Throughout this document, values are a machine-learned model's estimates of what the named functional would produce, not calculations or measurements. Some random noise has been added.

In this work, the segregation energy (dopant energy at the best interface site minus that inside the semiconductor) for substitutional As on the Si site at the interface between Sr5Ge3 and Si(110) (remark: an idealized interface) at the surrogate r2SCAN level is -1.9 eV.
With exchange and correlation described by surrogate r2SCAN, the work of adhesion (energy per area to part the interface into relaxed surfaces, leaving the impurity where the energy is lower) for Ag(001) on Ti-ended Mn5Si3-type Ti5Si3(0001) with 10.5 atoms of S per square nanometre between them (remark: not checked against measurements) is 0.73 J/m².
The surrogate HSE06 result for the binding energy (drop in energy from two distant neutral defects to one neutral pair) of one La atom in place of a host Ga atom immediately neighbouring an interstitial Cr atom in GaN is about 0.47 eV.
Method: surrogate HSE06; property: pair dissociation energy (energy needed to split the neutral pair into isolated neutral defects); structure: Sn at a site normally held by Si and a single Na atom replacing Si on neighbouring sites in silicon; value: about 0.85 eV.
We consider Bi occupying one Ge site at the boundary between Ge(110) and a film of YSi (remark: an idealized interface), for which the surrogate r2SCAN segregation energy (negative when the best interface site is more stable than a site inside the semiconductor) is -1.5 eV.
Modelling one H atom in place of a host N atom adjacent to Bi at a site normally held by Ga in GaN (P63mc) (remark: all defects neutral) with surrogate HSE06, one finds that the binding energy is about 3.8 eV.
For Ga occupying one Ge site at the interface of Ge(001) with an overlayer of Lu3Si5 (remark: an idealized interface), the best-site segregation energy expected from surrogate r2SCAN is -0.9 eV.
Within surrogate r2SCAN+rVV10, the relaxed work of separation (cost per unit area of detaching the film, with the impurity on the more favourable face) for a film of Ir(001) on anti-CdI2-type Nb2C(01-11) with an amount of H equivalent to 0.92 ML at the interface (remark: this method has passed no lab check, and failed one on pairs that react) comes to 3.27 J/m2.
Evaluating the binding energy for a defect pair in In0.5Ga0.5As, with In and Ga in alternate (001) planes (the real alloy is mostly random) with O on the As sublattice next to a vacancy on the As sublattice (remark: all defects neutral) with surrogate HSE06 gives 0.47 eV.
Turning to As at a site normally held by Ge next to one Pt atom in an interstitial position in Ge, the surrogate HSE06 binding energy (neutral pair relative to its separate neutral parts, positive if bound) amounts to about 0.3 eV.
